A fitted model's guesses for possibly hypothetical materials:

## amorphous Ge0.8Ta0.2O2.1 on Si
ML-r²SCAN with hybrid band edges results
remark: a learned potential made the glass; this method failed a lab check
ΔE$_{c}$ (barrier for electrons): 0.9 eV

## GaN–Si$_{0.6}$In$_{0.4}$O$_{1.8}$ interface
ML-r²SCAN with hybrid band edges results
remark: a learned potential made the glass; this method failed a lab check
ΔE$_{c}$ (barrier for electrons): 0.7 eV

## 4H-SiC–Al$_{0.9}$Ge$_{0.1}$O$_{1.55}$ interface
ML-r²SCAN with hybrid band edges results
remark: a learned potential made the glass; this method failed a lab check
ΔE$_{c}$ (barrier for electrons): 0.8 eV

## amorphous Ga0.6Al0.4O1.5 on monolayer WSe2
ML-r²SCAN with hybrid band edges results
remark: a learned potential made the glass; this method failed a lab check
ΔE$_{c}$ (barrier for electrons): -0.1 eV

## amorphous Al0.7Sn0.3O1.65 on 4H-SiC
ML-r²SCAN with hybrid band edges results
remark: a learned potential made the glass; this method failed a lab check
ΔE$_{c}$ (barrier for electrons): -0.7 eV

## 4H-SiC–Sm$_{0.9}$Pr$_{0.1}$O$_{1.45}$ interface
ML-r²SCAN with hybrid band edges results
remark: a learned potential made the glass; this method failed a lab check; 4f levels left out
ΔE$_{c}$ (barrier for electrons): -0.4 eV

## InGaP$_{2}$–SiO$_{2}$ interface
ML-r²SCAN with hybrid band edges results
remark: a learned potential made the glass; this method failed a lab check
ΔE$_{c}$ (barrier for electrons): 3.9 eV

## Ge–B$_{0.8}$Ti$_{0.2}$O$_{1.16}$N$_{0.29}$ interface
ML-r²SCAN with hybrid band edges results
remark: a learned potential made the glass; this method failed a lab check
ΔE$_{c}$ (barrier for electrons): 2.5 eV

## GaN–Y$_{0.8}$Tm$_{0.2}$O$_{1.5}$ interface
ML-r²SCAN with hybrid band edges results
remark: a learned potential made the glass; this method failed a lab check; 4f levels left out
ΔE$_{c}$ (barrier for electrons): 1.3 eV

## Ge$_{7}$Sn–La$_{0.9}$Si$_{0.1}$N$_{1.03}$ interface
ML-r²SCAN with hybrid band edges results
remark: a learned potential made the glass; this method failed a lab check
ΔE$_{c}$ (barrier for electrons): 1.4 eV

## GaN–Ga$_{0.8}$La$_{0.2}$Se$_{1.5}$ interface
ML-r²SCAN with hybrid band edges results
remark: a learned potential made the glass; this method failed a lab check
ΔE$_{c}$ (barrier for electrons): 1.0 eV

## Si–Ti$_{0.7}$Hf$_{0.3}$O$_{2}$ interface
ML-r²SCAN with hybrid band edges results
remark: a learned potential made the glass; this method failed a lab check
ΔE$_{c}$ (barrier for electrons): 0.3 eV

## amorphous La0.9Ga0.1O1.5 on Ga2AsP
ML-r²SCAN with hybrid band edges results
remark: a learned potential made the glass; this method failed a lab check
ΔE$_{c}$ (barrier for electrons): 1.5 eV

## amorphous Si0.7Al0.3O1.13N0.48 on 4H-SiC
ML-r²SCAN with hybrid band edges results
remark: a learned potential made the glass; this method failed a lab check
ΔE$_{c}$ (barrier for electrons): 2.0 eV

## 4H-SiC–Hf$_{0.9}$Ga$_{0.1}$O$_{1.67}$N$_{0.19}$ interface
ML-r²SCAN with hybrid band edges results
remark: a learned potential made the glass; this method failed a lab check
ΔE$_{c}$ (barrier for electrons): 0.6 eV

## amorphous Ta0.8Hf0.2O2.4 on Ge7Sn
ML-r²SCAN with hybrid band edges results
remark: a learned potential made the glass; this method failed a lab check
ΔE$_{c}$ (barrier for electrons): 2.1 eV

## amorphous P0.8Hf0.2O1.6 on 4H-SiC
ML-r²SCAN with hybrid band edges results
remark: a learned potential made the glass; this method failed a lab check
ΔE$_{c}$ (barrier for electrons): 3.7 eV

## GaN–Ta$_{0.9}$Al$_{0.1}$O$_{2.06}$N$_{0.23}$ interface
ML-r²SCAN with hybrid band edges results
remark: a learned potential made the glass; this method failed a lab check
ΔE$_{c}$ (barrier for electrons): 1.1 eV

## 1L-MoSe$_{2}$–Ti$_{0.7}$Nb$_{0.3}$O$_{2.15}$ interface
ML-r²SCAN with hybrid band edges results
remark: a learned potential made the glass; this method failed a lab check
ΔE$_{c}$ (barrier for electrons): 0.0 eV

## amorphous Zn0.9Ti0.1O1.1 on monolayer MoSe2
ML-r²SCAN with hybrid band edges results
remark: a learned potential made the glass; this method failed a lab check
ΔE$_{c}$ (barrier for electrons): 0.4 eV

## amorphous Si0.6La0.4O1.8 on monolayer MoSe2
ML-r²SCAN with hybrid band edges results
remark: a learned potential made the glass; this method failed a lab check
ΔE$_{c}$ (barrier for electrons): 2.8 eV

## GaN–Ga$_{0.6}$Y$_{0.4}$O$_{0.91}$N$_{0.39}$ interface
ML-r²SCAN with hybrid band edges results
remark: a learned potential made the glass; this method failed a lab check
ΔE$_{c}$ (barrier for electrons): 0.6 eV

## GaN–Zn$_{0.9}$Si$_{0.1}$O$_{1.1}$ interface
ML-r²SCAN with hybrid band edges results
remark: a learned potential made the glass; this method failed a lab check
ΔE$_{c}$ (barrier for electrons): -0.1 eV

## 1L-MoS$_{2}$–Si$_{0.8}$Ti$_{0.2}$O$_{2}$ interface
ML-r²SCAN with hybrid band edges results
remark: a learned potential made the glass; this method failed a lab check
ΔE$_{c}$ (barrier for electrons): 1.9 eV